Estimates, from a fitted model

For each compound: ML-estimated modulus of compression [gigapascals]; ML-estimated highest phonon frequency [cm^-1]; ML-estimated mean atomic volume [Å³ per atom]; ML-estimated Debye temperature [K]
FeCuS is 84, 341, 14.7, 314
CdFe2Se4 is 35.7, 269, 23, 193
Cs3Sb0.08Bi1.92 is 13.0, 135, 51, 95.3
P5Ir4 [Pnma] is 239, 512, 14.7, 393
PSBr is 11.9, 536, 26, 165
FeBrS is 21.6, 428, 22, 208
ZnCrS4 is 52, 463, 19.4, 328
Ca2.99Mg0.01Fe1.96Si3B0.04O12 is 156, 972, 11.0, 723
SiWO4 is 170, 1004, 10.7, 535
Ca2SiP4O14 is 71, 1269, 12.5, 532
Ir0.83Be0.17O2 is 282, 859, 10.3, 446
Rb4Cr8CO24 is 27.9, 1227, 16.0, 266
NaInCr4O8 is 179, 703, 10.7, 519
Pd0.9SAs0.1 [P63/mmc] is 101, 405, 17.5, 248
RbSrF3 is 42.7, 324, 20, 295
RhClO is 41.0, 602, 16.1, 261
Ce0.08Ca0.92 is 18.6, 178, 43, 214
Ti3Si0.7Ge0.3C2 is 176, 680, 12.1, 753
Fe0.9Ni0.1 [Fm-3m] is 146, 315, 11.9, 421
ZrAlAu2 is 147, 202, 17.4, 165
LaNdO3 is 132, 557, 16.0, 381
Rb3GaS3 is 21.3, 360, 31, 184
CuAu3.76Rh0.24 is 167, 178, 15.8, 189
Mn2SiO5 is 132, 999, 10.7, 548
Ba4Fe6W5O28 is 87, 932, 13.6, 331
MoH4CuC4N2O4 [P21/c] is 23.5, 3182, 11.5, 304
Ge(Mo3S4)2 is 85, 444, 18.0, 296
CrGe2 is 118, 268, 14.4, 467
TmSc3B4O12 [R32] is 164, 1360, 10.6, 598
CsNa2FeO3 is 53, 670, 16.4, 312
LuRu3 is 198, 242, 16.0, 278
Cs2CoRu2Se6 is 21.2, 305, 28, 145